Estimated by a model fitted to DFT

1. monoclinic HfO2, Ti-on-Hf substitution as a nearest neighbour of a single P atom replacing O: estimated HSE06 binding energy (positive if they attract) (P_O(-1) + Ti_Hf(-1) → P_O–Ti_Hf(-2)) 0.15 eV